# Predictions of a model fitted to DFT for materials that may not exist (not simulated directly)

Sb on InAlP2(001) by ML-r2SCAN meta-GGA → interface energy per unit area 0.57 J/m²
film of TiNiGa on AlN(10-10) by ML-r2SCAN meta-GGA → interface energy per unit area 2.05 J/m²
film of IrO<sub>2</sub> on Cd<sub>2</sub>SeTe(001) by ML-r2SCAN meta-GGA → interface energy per unit area -0.13 J/m²
film of RhIn on diamond(100) by ML-r2SCAN meta-GGA → interface energy per unit area 4.43 J/m²
ScGa on InGaAs2(001) by ML-r2SCAN meta-GGA → interface energy per unit area -0.48 J/m²
MgPd on GaN(0001) by ML-r2SCAN meta-GGA → interface energy per unit area 1.51 J/m²
film of Mo<sub>3</sub>Si on β-Ga<sub>2</sub>O<sub>3</sub>(100) by ML-r2SCAN meta-GGA → interface energy per unit area 1.31 J/m²
LaSi2 on Ge(111) by ML-r2SCAN meta-GGA → interface energy per unit area -0.14 J/m²
film of ScNiGa<sub>2</sub> on InAs(110) by ML-r2SCAN meta-GGA → interface energy per unit area 0.44 J/m²
film of CaAg on SiGe(100) by ML-r2SCAN meta-GGA → interface energy per unit area -0.31 J/m²
film of LaCu<sub>2</sub> on SiGe(110) by ML-r2SCAN meta-GGA → interface energy per unit area -0.72 J/m²
film of AuGa<sub>2</sub> on InAlAs<sub>2</sub>(110) by ML-r2SCAN meta-GGA → interface energy per unit area 0.58 J/m²
film of YZn<sub>12</sub> on AlP(001) by ML-r2SCAN meta-GGA → interface energy per unit area 0.81 J/m²
La5Si3 on AlGaSb2(110) by ML-r2SCAN meta-GGA → interface energy per unit area -0.87 J/m²
film of ErAu<sub>2</sub> on diamond(100) by ML-r2SCAN meta-GGA → interface energy per unit area 4.27 J/m²
film of ScPd<sub>2</sub>Ga on ZnS(001) by ML-r2SCAN meta-GGA → interface energy per unit area -0.12 J/m²